Surrogate-model predictions

## silicon, Ga_Si substitution paired with substitutional W on the Si sublattice
ML-estimated HSE06 results
binding energy at E_F = the valence band's top: 1.33 eV

## alpha-GaN, nearest-neighbor pair of a Sc atom occupying a Ga site and Cu at a Ga site
estimated HSE06 results
binding energy (positive if they attract) (Cu_Ga(0) + Sc_Ga(0) → Cu_Ga–Sc_Ga(0)): 0.08 eV

## 4H-SiC, chlorine interstitial beside beryllium at a silicon site
ML-estimated HSE06 results
binding energy associated with Be_Si(-1) + Cl_i(+1) → Be_Si–Cl_i(0): 2.26 eV

## monoclinic HfO2, Cu_i-Ni_i complex
ML-predicted HSE06 results
binding energy of the complex formed via Cu_i(-1) + Ni_i(0) → Cu_i–Ni_i(-1): 0.7 eV